Calculated results with some random noise added

Formula & Symmetry & Case & Theory & Remark & Result \\
\hline
θ-Al2O3 & C2/m & Si at a site normally held by Al as a nearest neighbour of a single O vacancy & approximate HSE06 & Si_Al–v_O(+3) has rearranged away from the named sites & binding energy with the Fermi level at the valence band's top -0.76 eV \\
monoclinic HfO2 & - & Mg on Hf's site next to a vacancy of O & approximate HSE06 & - & binding energy (positive if they attract) (Mg_Hf(-2) + v_O(+2) → Mg_Hf–v_O(0)) 2.75 eV \\
silicon & - & C atom occupying a Si site paired with substitutional Sb on the Si sublattice & approximate HSE06 & - & binding energy with pair and constituents neutral -0.3 eV \\
quartz (SiO2) & P3221 & first-neighbour pair formed by a vacancy left by a missing Si atom and a single F atom replacing O & approximate HSE06 & F_O–v_Si(-3) may not be converged; the host may rearrange around v_Si(-2) & stabilization energy of the pair in F_O(-1) + v_Si(-2) → F_O–v_Si(-3) 6.17 eV \\